# Predictions of a model fitted to DFT for materials that may not exist (not calculations)

At the ML-r2SCAN meta-GGA level, CrNi5 in C2/m shows a B0 of 200 GPa.